amorphous Hf57La26Sr17 oxide
functional: ML-r2SCAN meta-GGA
remark: a learned potential made the glass
static dielectric constant ε_0: 19.2

a-Sb10Se76Te14
functional: ML-r2SCAN meta-GGA
remark: a learned potential made the glass
static dielectric constant ε_0: 16.6

a-Sb26Ge31Se43
functional: ML-r2SCAN meta-GGA
remark: a learned potential made the glass
static dielectric constant ε_0: 24.8

amorphous Hf40Zr24Ge21Al15 oxide
functional: ML-r2SCAN meta-GGA
remark: a learned potential made the glass
static dielectric constant ε_0: 15.8

amorphous 52.1HfO2-21.2B2O3-26.7GeO2 (mol%)
functional: ML-r2SCAN meta-GGA
remark: a learned potential made the glass
static dielectric constant ε_0: 10.3

amorphous Ti32Ge28La23Co17 oxide
functional: ML-r2SCAN meta-GGA
remark: a learned potential made the glass
static dielectric constant ε_0: 17.5

a-Zn0.87Si0.13O0.53N0.4
functional: ML-r2SCAN meta-GGA
remark: a learned potential made the glass
static dielectric constant ε_0: 12.8

amorphous Ti77Al23 oxide
functional: ML-r2SCAN meta-GGA
remark: a learned potential made the glass
static dielectric constant ε_0: 24.6

amorphous Zn75Ga20In5 oxide
functional: ML-r2SCAN meta-GGA
remark: a learned potential made the glass
static dielectric constant ε_0: 12.3

amorphous 76.5ZrO2-9.3Ta2O5-14.2TiO2 (mol%)
functional: ML-r2SCAN meta-GGA
remark: a learned potential made the glass
static dielectric constant ε_0: 23.6

amorphous Ta49Ge39Zr12 oxide
functional: ML-r2SCAN meta-GGA
remark: a learned potential made the glass
static dielectric constant ε_0: 12.9

Ag56Sn30Ge14 amorphous alloy
functional: ML-r2SCAN meta-GGA
remark: a learned potential made the glass
static dielectric constant ε_0: 22.5

a-Zr34S50Se16
functional: ML-r2SCAN meta-GGA
remark: a learned potential made the glass
static dielectric constant ε_0: 20.9

amorphous 91Ta2O5-9Al2O3 (mol%)
functional: ML-r2SCAN meta-GGA
remark: a learned potential made the glass
static dielectric constant ε_0: 17.2

amorphous Nb60Ti40 oxide
functional: ML-r2SCAN meta-GGA
remark: a learned potential made the glass
static dielectric constant ε_0: 27.2

a-Ge44As30Te26
functional: ML-r2SCAN meta-GGA
remark: a learned potential made the glass
static dielectric constant ε_0: 25.4